We used a machine-learned model to estimate what the named method would give for every value below; these are not calculations or measurements. Some random noise has been added.

Our estimated r2SCAN+rVV10 estimate of the work of separation for the interface between W(110) and NbN(110) (rock salt structure) containing O at 9.7 atoms per nm² (remark: this method has passed no lab check, and failed one on pairs that react) is 1.4 J/m2.
The estimated r2SCAN prediction for the relaxed work of separation (cost per unit area of detaching the film, with the impurity on the more favourable face) of an overlayer of Ga(010) on bixbyite-type Y2O3(110) with C at a coverage of 0.88 ML at the buried interface (remark: not checked against measurements) is about 0.8 J/m2.
Method: estimated r2SCAN+rVV10; property: interfacial work of separation; structure: the Ga(010)/4H-type SiC(11-20) interface with B at 1.62 monolayer coverage (remark: this method failed its lab check); value: 1.9 J/m2.
The estimated r2SCAN work of separation after relaxation for a film of Cu(111) on Ta-ended tungsten carbide-type TaN(0001) with 13.5 B atoms per square nanometre at the interface (remark: not checked against measurements) is 3.17 J/m2.
Q: What is the estimated r2SCAN+rVV10 relaxed work of separation for an interface holding 1/4 ML of S between Rh(001) and TiO2(110) (rutile structure) (remark: this method failed a lab check: a work of adhesion's change between two substrates)? A: 0.35 J/m².
Entry for Au(001) bonded to rutile-type GeO2(100) with a sheet density of 6.6e14 F atoms per cm² in between (remark: not checked against measurements): estimated r2SCAN relaxed work of separation (impurity left on the energetically preferred surface) = 1.2 J/m2.
Method: estimated r2SCAN; property: interfacial work of separation; structure: Mo(110) on LaOCl(001) (matlockite structure) with 9.5 B atoms per square nanometre where the two meet (remark: not checked against measurements); value: 0.1 J/m2.
We consider an interface holding 2.1e14 Al atoms per square centimetre between Sn(100) and Si-ended Ti3SiC2(0001) (312 MAX structure) (remark: not checked against measurements), for which the estimated r2SCAN film-substrate work of separation (including relaxation, with the impurity remaining on the surface where it is more stable) is 0.7 J/m2.
Entry for In(101) on rock salt-type HfN(001) with 1.4e15 S atoms per square centimetre trapped beneath the film (remark: not checked against measurements): estimated r2SCAN relaxed separation work (lower of the values for leaving the impurity on the film or on the substrate) = 0.4 J/m².
When Au(111) on CuAl2-type Ta2Si(112) with 8.0e14 F atoms per square centimetre where the two meet (remark: not checked against measurements) is treated with estimated r2SCAN, the relaxed work of separation (cost per unit area of detaching the film, with the impurity on the more favourable face) is about 0.1 J/m2.
The table lists the estimated r2SCAN relaxed work of adhesion for a film of Ta(110) on ZrN(001) (rock salt structure) with 13.4 atoms of O per square nanometre at the interface (remark: not checked against measurements) as 1.7 J/m².
If you need the work of separation after relaxation for the Cu(001)/W5Si3(101) (W5Si3 structure) boundary decorated with P impurities at 9.7e14 cm⁻² (remark: not checked against measurements), estimated r2SCAN gives 1.57 J/m2.
For Pd-ended PdCoO2(0001) (delafossite structure) coated with Fe(110), with an amount of H equivalent to 0.25 ML at the boundary (remark: not checked against measurements), estimated r2SCAN gives the impurity-modified work of separation as 4.1 J/m2.
